Task: estimate the ML-r2SCAN+rVV10 result for CoAl(110)/Ta<sub>3</sub>N<sub>5</sub>(110) (remark: this method failed a lab check).
Answer: work of separation 1.88 J/m²

Task: estimate the ML-r2SCAN+rVV10 result for Cu<sub>3</sub>Au(111)/Sc<sub>2</sub>Si<sub>2</sub>O<sub>7</sub>(111) (remark: this method failed a lab check).
Answer: work of separation 0.72 J/m²

Task: estimate the ML-r2SCAN+rVV10 result for CuAu(101)/diamond-type C(111) (remark: this method failed a lab check).
Answer: work of separation 1.08 J/m²

Q: What does ML-r2SCAN+rVV10 give for Al(111) on TiO2-ended SrTiO3(001) (cubic perovskite structure) (remark: this method failed a lab check)?
A: The work of separation is 1.32 J/m².

Task: estimate the ML-r2SCAN+rVV10 result for Re(0001) on Li2SiO3(100) (lithium metasilicate structure) (remark: this method failed a lab check).
Answer: work of separation 0.60 J/m²

Task: estimate the ML-r2SCAN+rVV10 result for CuZn(110)/Sn-terminated Zr<sub>2</sub>SnC(0001) (remark: this method failed a lab check).
Answer: work of separation 2.20 J/m²

Task: estimate the ML-r2SCAN+rVV10 result for AgMg(110)/BaWO<sub>4</sub>(101) (remark: this method failed a lab check).
Answer: work of separation 0.54 J/m²

Task: estimate the ML-r2SCAN+rVV10 result for Os(0001)/Ta<sub>3</sub>N<sub>5</sub>(011) (remark: this method failed a lab check).
Answer: work of separation 2.05 J/m²

Task: estimate the ML-r2SCAN+rVV10 result for CuPd(110) on Ti-ended Ti5Si3(10−11) (Mn5Si3 structure) (remark: this method failed a lab check).
Answer: work of separation 4.02 J/m²

Q: What does ML-r2SCAN+rVV10 give for Sc(0001) on ZrO2(101) (tetragonal zirconia structure) (remark: this method failed a lab check)?
A: The work of separation is 2.50 J/m².

Q: What does ML-r2SCAN+rVV10 give for Zn(0001)/diamond-type C(111) (remark: this method failed a lab check)?
A: The work of separation is 0.62 J/m².

Q: What does ML-r2SCAN+rVV10 give for Sr(001)/NiGe(111) (remark: this method failed a lab check)?
A: The work of separation is 1.96 J/m².